Estimated by a model fitted to DFT

At the surrogate r2SCAN+rVV10 level, Cu(111) (Fm-3m)/AcH<sub>2</sub>(111) (Fm-3m) shows a work of interfacial separation of 2 J m⁻².
According to surrogate r2SCAN+rVV10, SrP(10-10) (P-62m)/Ba<sub>2</sub>NF(10-14) (R-3m) has a work of interfacial separation of 1 J m⁻².
According to surrogate r2SCAN+rVV10, Sr<sub>4</sub>P<sub>2</sub>O(110) (I4/mmm)/Cu<sub>2</sub>MgSiSe<sub>4</sub>(010) (Pmn2<sub>1</sub>) has a work of interfacial separation of 0.6 J m⁻².
According to surrogate r2SCAN+rVV10, InTaO<sub>4</sub>(110) (P2/c)/K<sub>2</sub>Te(111) (Fm-3m) has a work of interfacial separation of 0.7 J m⁻².
At the surrogate r2SCAN+rVV10 level, PdGa(100) (P2<sub>1</sub>3)/PtS(101) (P4<sub>2</sub>/mmc) (remark: this method failed a lab check: work of separation) shows a work of interfacial separation of 1.8 J m⁻².
At the surrogate r2SCAN+rVV10 level, P-6m2 NbN(10-12) on R-3m RbTmS2(0001) (remark: this method failed a lab check: work of separation) shows a work of interfacial separation of 0.5 J m⁻².
At the surrogate r2SCAN+rVV10 level, the tungsten carbide-type MoC(10−11)/Au(111) interface (remark: this method has passed no lab check, and failed one on pairs that react) shows a work of separation (WoS) of 2.7 J m⁻².
At the surrogate r2SCAN+rVV10 level, Li(100) (Im-3m)/PtCoO<sub>2</sub>(0001) (R-3m) shows a work of interfacial separation of 4.8 J m⁻².
At the surrogate r2SCAN+rVV10 level, ZnS(110) (F-43m)/Cs<sub>2</sub>S<sub>3</sub>(010) (Cmc2<sub>1</sub>) shows a work of interfacial separation of 0.2 J m⁻².
At the surrogate r2SCAN+rVV10 level, HfTe<sub>3</sub>(001) (P2<sub>1</sub>/m)/Co<sub>2</sub>AlSi<sub>2</sub>(01-11) (P-3m1) shows a work of interfacial separation of 0.9 J m⁻².
According to surrogate r2SCAN+rVV10, Cu(111) (Fm-3m)/SnSe<sub>2</sub>(0001) (P-3m1) (remark: this method failed a lab check: work of separation) has a work of interfacial separation of 1.4 J m⁻².
According to surrogate r2SCAN+rVV10, FeNi<sub>3</sub>(110) (Pm-3m)/Ta<sub>2</sub>Se(001) (P4/nmm) has a work of interfacial separation of 1.8 J m⁻².
According to surrogate r2SCAN+rVV10, Imm2 Cu2SnTe3(101) on Pnnm Zr2Se(110) has a work of interfacial separation of 2.3 J m⁻².
At the surrogate r2SCAN+rVV10 level, Fd-3m LaRu2(110) on Fd-3m HfW2(100) shows a work of interfacial separation of 4.8 J m⁻².
According to surrogate r2SCAN+rVV10, Im-3m W(110) on I41/amd MoB(001) has a work of interfacial separation of 6 J m⁻².
At the surrogate r2SCAN+rVV10 level, CaHBr(001) (P4/nmm)/SrMg<sub>2</sub>As<sub>2</sub>(0001) (P-3m1) shows a work of interfacial separation of 0.3 J m⁻².